Estimated by a model fitted to DFT

{"formula": "Ni2Si(100)/ZrS3(001) stack", "xc": "ML-r²SCAN+rVV10", "remark": "this method failed a lab check: work of separation", "work of separation [J/m²]": 1.49}